Machine-learning estimates, not calculations

Within ML-predicted HSE06, the Sr_Hf substitutional defect and W at a site normally held by Hf side by side in polar orthorhombic HfO2 (remark: shallow levels aren't counted) is found to have a depth of the 0/-1 level below the CBM of 2.66 eV.